# Output of a DFT surrogate for possibly hypothetical materials (not calculations)

Task: estimate the ML-r2SCAN+rVV10 with HSE06 band edges result for ZnF<sub>2</sub> (100) (P4<sub>2</sub>/mnm) on top of GeSe (001) (Pnma).
Answer: valence offset (film less substrate) -4.66 eV

Q: What does ML-r2SCAN+rVV10 with HSE06 band edges give for P63/mmc BN(0001) on I41/a PbVO4(112)?
A: The valence offset (film less substrate) is 0.62 eV.

Q: What does ML-r2SCAN+rVV10 with HSE06 band edges give for Si<sub>3</sub>N<sub>4</sub> (10-10) (P31c) on top of BN (0001) (P6<sub>3</sub>/mmc)?
A: The valence offset (film less substrate) is 0.39 eV.

Q: What does ML-r2SCAN+rVV10 with HSE06 band edges give for LiRhO<sub>2</sub> (0001) (R-3m) on top of CdSe (11-20) (P6<sub>3</sub>mc)?
A: The valence offset (film less substrate) is 0.59 eV.

Q: What does ML-r2SCAN+rVV10 with HSE06 band edges give for HfS<sub>3</sub> (001) (P2<sub>1</sub>/m) on top of PbSe (110) (Fm-3m)?
A: The valence offset (film less substrate) is -1.78 eV.

Task: estimate the ML-r2SCAN+rVV10 with HSE06 band edges result for P63/mmc WSe2(0001) on Fm-3m Ar(110).
Answer: valence offset (film less substrate) 5.97 eV

Task: estimate the ML-r2SCAN+rVV10 with HSE06 band edges result for YF<sub>3</sub> (010) (Pnma) on top of ZnO (11-20) (P6<sub>3</sub>mc).
Answer: valence offset (film less substrate) -3.38 eV

Q: What does ML-r2SCAN+rVV10 with HSE06 band edges give for BaTe<sub>2</sub> (101) (I4/mcm) on top of CuBSe<sub>2</sub> (101) (I-42d), lattice match 2?
A: The valence offset (film less substrate) is 0.26 eV.